Machine-learning estimates, not calculations

a TiN(100) [Fm-3m]/CaAg(111) [Cmcm] junction was studied in ML-estimated r2SCAN+rVV10, where its ideal work of separation equals 1.11 J m-2.
Within ML-estimated r2SCAN+rVV10, a Sr2Ru3O10(100) [C2/m]/Os(10-10) [P63/mmc] junction is found to have an ideal work of separation of 2.12 J m-2.
I4/mmm In(110) on P63/mmc Re(10-10) was studied in ML-estimated r2SCAN+rVV10, where its ideal work of separation equals 2.83 J m-2.
Within ML-estimated r2SCAN+rVV10, a SrIn2P2(0001) [P63/mmc]/CaMg2Bi2(0001) [P-3m1] junction is found to have an ideal work of separation of 1.1 J m-2.
a Nb3Se4(10-10) [P63/m]/TiGa3(112) [I4/mmm] junction was studied in ML-estimated r2SCAN+rVV10, where its ideal work of separation equals 1.57 J m-2.
Within ML-estimated r2SCAN+rVV10, Pnma TiB(001) on P63/mmc Dy(0001) is found to have an ideal work of separation of 3.6 J m-2.
Within ML-estimated r2SCAN+rVV10, a W(110)/LaB6(111) stack (remark: this method has passed no lab check, and failed one on pairs that react) is found to have an ideal work of separation of 3.39 J m-2.
a HfSiS(001) [P4/nmm]/TiSe(10-10) [P63/mmc] junction was studied in ML-estimated r2SCAN+rVV10, where its ideal work of separation equals 0.84 J m-2.
Within ML-estimated r2SCAN+rVV10, a WC(11-20) [P-6m2]/ScAl3N4(010) [Cm] [wurtzite (11-20)] junction (remark: this method failed a lab check: work of separation) is found to have an ideal work of separation of 2.76 J m-2.
Within ML-estimated r2SCAN+rVV10, a ThN(100) [Fm-3m]/Er(0001) [P63/mmc] junction is found to have an ideal work of separation of 2.28 J m-2.
R-3m B(10-11) on P-3m1 Ge2Sb2Te5(0001) was studied in ML-estimated r2SCAN+rVV10, where its ideal work of separation equals 1.74 J m-2.
a Pt3Te4(0001) [R-3m]/ZrO2(111) [Fm-3m] junction was studied in ML-estimated r2SCAN+rVV10 (remark: this method failed a lab check: work of separation), where its ideal work of separation equals 0.35 J m-2.